Estimated by a model fitted to DFT

1. diamond cubic Si (Fd-3m, no. 227), Mn-Mn pair (Mn_i–Mn_i): ML-HSE06 hybrid DFT binding energy of the complex (isolated defects minus complex) for neutral pair from neutral constituents 1.13 eV
2. monoclinic HfO2 (P21/c), vacancy of O next to interstitial N: ML-HSE06 hybrid DFT binding energy of the complex (isolated defects minus complex) for v_O^{••} + N_i^{•••} -> (v_O–N_i)^{•••••} -0.52 eV